A fitted model's guesses for real and hypothetical materials

MgIn<sub>3</sub> [#221] by ML-r2SCAN -> Drude plasma frequency 9.0 eV
WPt<sub>5</sub>Cu<sub>2</sub> [#139] by ML-r2SCAN -> Drude plasma frequency 3.6 eV
Sc<sub>3</sub>Au<sub>2</sub>Ga<sub>2</sub> [#71] by ML-r2SCAN -> Drude plasma frequency 3.6 eV
Ca5In2Ge [I4/mcm] by ML-r2SCAN -> Drude plasma frequency 2.2 eV